Surrogate-model predictions

## ThP (100) on top of YB<sub>4</sub> (100)
ML-predicted r²SCAN+rVV10 results
separation work: 1.8 J/m^2

## Na (110)/HfSiO<sub>4</sub> (101) stack
ML-predicted r²SCAN+rVV10 results
remark: this method failed a lab check: a work of adhesion's change between two substrates
ideal work of separation (W<sub>sep</sub>): 1.05 J/m^2

## Cmcm Fe3Al2Si4(010) on C2/m Nb2Se(001)
ML-predicted r²SCAN+rVV10 results
separation work: 1.55 J/m^2

## PtTe (0001) on top of Nb<sub>4</sub>O<sub>5</sub> (201)
ML-predicted r²SCAN+rVV10 results
separation work: 1.13 J/m^2

## I4/mcm Mo5Si3(100) on Fm-3m Pb(100)
ML-predicted r²SCAN+rVV10 results
separation work: 2.34 J/m^2

## MgAg (110) on top of bixbyite-type Pr<sub>2</sub>O<sub>3</sub> (110)
ML-predicted r²SCAN+rVV10 results
remark: this method failed a lab check: work of separation
separation work: 1.13 J/m^2

## TmAu (110) on top of La<sub>2</sub>O<sub>2</sub>S (0001)
ML-predicted r²SCAN+rVV10 results
remark: this method failed a lab check: work of separation
separation work: 1.4 J/m^2

## Al (111)/LiCl (001) stack
ML-predicted r²SCAN+rVV10 results
remark: this method failed a lab check: a work of adhesion's change between two substrates
ideal work of separation (W<sub>sep</sub>): 0.25 J/m^2

## Ta<sub>2</sub>Se (001) on top of HfSi (001)
ML-predicted r²SCAN+rVV10 results
separation work: 0.82 J/m^2

## Li<sub>2</sub>Te (111) on top of CaMg<sub>2</sub>Sb<sub>2</sub> (0001)
ML-predicted r²SCAN+rVV10 results
separation work: 0.93 J/m^2

## PdAs<sub>2</sub> (110) on top of CuAlTe<sub>2</sub> (110)
ML-predicted r²SCAN+rVV10 results
remark: this method failed a lab check: work of separation
separation work: 1.15 J/m^2

## P-62m TaN(10-10) on I41/amd ScPO4(100)
ML-predicted r²SCAN+rVV10 results
remark: this method failed a lab check: work of separation
separation work: 1.35 J/m^2